Surrogate-model predictions

Crystal; Space group; Case; Theory; Migration barrier [eV]
C; Fd-3m; Mn migration by the interstitial mechanism, diamond-cubic, charge +2; ML-DFT (r2SCAN); 2.04
ZnS; F-43m; Si migration by the vacancy mechanism, zinc-blende, on Zn's site, paired with a vacancy of Zn, charge 0; ML-DFT (r2SCAN); 2.1